Learned estimates of DFT results for real and hypothetical materials

We ran ML-HSE06+SOC on Ge0.9375Sn0.0625/Si0.1875Ge0.8125 on Ge(001) (remark: this method failed a lab check) and found that its barrier height for electrons going from Ge0.9375Sn0.0625 to Si0.1875Ge0.8125 is 0.05 eV.

We ran ML-DFT (r2SCAN) on Ag4SbS5 (I4/m) and found that its estimated energy band gap is 0.00 eV.

When SrSc2O6 (P1) is calculated with ML-DFT (r2SCAN), the average linear thermal expansion coefficient at room temperature is 9.3 ppm/°C.

We ran ML-DFT (r2SCAN) on a neutral H monovacancy in Mn(OH)2 (P2_12_12_1) (H-rich) and found that its energy of formation is 1.09 eV.

When Si-Al-O-N glass (cation ratio Si:Al = 50:50, N/(N+O) = 0.37) is calculated with ML-r²SCAN with HSE06's shift (remark: a learned potential made the glass; this method failed a lab check), the estimated Tauc bandgap Eg is 5.25 eV.

We ran ML-r²SCAN+rVV10 on a learned potential's paths on V_Se migration in AuCrSnSe3 (Cmcm) (ion charge: -2, path: the easiest) and found that its migration barrier is 1.05 eV.

When a neutral O monovacancy in Ga2ZrO5 (Cmcm) (O-rich) is calculated with ML-hybrid DFT (HSE06), the energy of formation is 4.81 eV.

When Ag(001) on MgF2(110) (rutile structure) is calculated with ML-r²SCAN+rVV10 with HSE06 band edges, the Ec − EF at the interface is 2.63 eV.

We ran ML-r²SCAN+rVV10 on a dilute Sn solute in Pd (R-3m) and found that its solution energy relative to the elemental solute is -1.91 eV.

We ran ML-DFT (r2SCAN) on the (010) YSc4Zr surface (Amm2) and found that its surface formation energy is 1.25 J/m².

When Mo2HfAgN (P4/mmm) is calculated with ML-DFT (r2SCAN), the bulk modulus B0 is 223 GPa.

When Ag4Se (Pmn2_1) is calculated with ML-hybrid DFT (HSE06), the estimated energy band gap is 0.00 eV.

When the interface between LaZn and Si(001), with N segregated at the interface is calculated with ML-r²SCAN with HSE06 band edges (remark: this method failed a lab check), the Ec − EF at the interface is 0.20 eV.

We ran ML-RPBE on the (10-10) FeCo6Ge surface (P-6m2) and found that its RPBE ΔE_ads(*S) is -1.73 eV.

We ran ML-r²SCAN+rVV10 on SnAlGaOx glass (Sn:Al:Ga = 83:12:5) (remark: a learned potential made the glass) and found that its density ρ is 6.25 g cm⁻³.

We ran an ML model of the study of a defect (r²SCAN, against HSE06's band edges) on a Na interstitial in Zn2Be3Te5 (P2_1) (remark: further charges may be stable) and found that its formation energy of the defect with the Fermi level at mid-gap, under growth conditions that favour it is 1.83 eV.